Surrogate-model predictions

With surrogate r²SCAN+rVV10, we obtain for Pm-3m Po(100) on Pm-3m TiIr3(100) a work of separation of 2.57 J/m2.